Estimates for ideal, clean interfaces

Ti(0001) (P6$_3$/mmc) deposited on MoS$_2$(0001) (R3m) / ML-estimated r²SCAN+rVV10 (remark: this method failed a lab check: work of separation) / ideal work of separation (W$_{sep}$) 2.12 J/m2
Co$_2$FeAl(111) (Fm$\bar{3}$m) deposited on CdS(10$\bar{1}$0) (P6$_3$mc) / ML-estimated r²SCAN+rVV10 (remark: this method failed a lab check: work of separation) / ideal work of separation (W$_{sep}$) 1.92 J/m2